Machine-learning estimates for materials that may not exist.

Compound, Symmetry, System, Method, Remark, Result
Pb(100) (Fm-3m) on top of KLaO2(0001) (R-3m), -, -, ML-r²SCAN+rVV10 with HSE06 band edges, this method failed a lab check, n-SBH 4.5 eV
Mg2Ca2SrBa24O4(001) surface, No. 25, -, ML-DFT (r2SCAN), -, surface formation energy 0.3 J m⁻²
Ba2BiInS5, Cmc21, N on S's site, ML-r²SCAN+rVV10 with HSE06 band edges, further charges may be stable, E(0/1-) - E_VBM 0.5 eV
NbP(001) (I41md) on top of PbSe(110) (Fm-3m), -, -, ML-r²SCAN+rVV10 with HSE06 band edges, this method failed a lab check, n-SBH -0.1 eV
amorphous Al85Hf15 oxynitride with 22% N, -, -, ML-r²SCAN with HSE06's shift, a learned potential made the glass; this method failed a lab check, predicted optical gap E_opt from Tauc extrapolation 4.7 eV
SnGa3Pt4Ca2, No. 115, -, ML-DFT (r2SCAN), -, Drude plasma energy ħΩ_p 4.5 eV
Cs3AsO4, Pnma, at 300 K, ML-r²SCAN+rVV10, -, κ_L (isotopically pure) 0.5 W/m-K
C22H28N2O4, No. 2, "neutral oxygen monovacancy, O-rich regime", ML-DFT (r2SCAN), -, E_form 2.7 eV